Learned estimates of DFT results for real and hypothetical materials (not first-principles results)

V2Fe3Co (P63/mmc) | ML-r2SCAN meta-GGA | bulk modulus B 150 GPa
Sr2CdZnTe4 (I-42m) | ML-r2SCAN meta-GGA | bulk modulus B 33.2 GPa
Li2HgGeTe4 (I-42m) | ML-r2SCAN meta-GGA | bulk modulus B 28.0 GPa
Hf2Zr5TiN6 (F-43m) | ML-r2SCAN+rVV10 | bulk modulus B 227 GPa
Mg4AgIn7 (C2/m) | ML-r2SCAN meta-GGA | bulk modulus B 47.9 GPa
Sc6In2N5 (P63/mmc) | ML-r2SCAN+rVV10 | bulk modulus B 142 GPa
YbTi6In3B18 (Cmmm) | ML-r2SCAN meta-GGA | bulk modulus B 177 GPa
Zn15In18TeRu2 (P-3m1) | ML-r2SCAN meta-GGA | bulk modulus B 64 GPa